Predictions of a model fitted to DFT for known or invented materials:

## silica(100) [I-42d] covered by BaCu2O2(001) [I4_1/amd], coincidence cell 2
ML-r2SCAN+rVV10 with HSE06 band edges results
ΔE_v (BaCu2O2 relative to SiO2): 4.21 eV

## orthorhombic BaSiSe3 (Pnma, #62)
ML-r2SCAN results
effective mass of electrons: 0.93 m0

## orthorhombic Zr2RhLi3 (Fddd, #70)
ML-r2SCAN results
estimated band gap: 0.00 eV

## rhombohedral Na9Ag3BiRe3O16 (R3m, #160)
ML-r2SCAN results
shear modulus: 24.2 GPa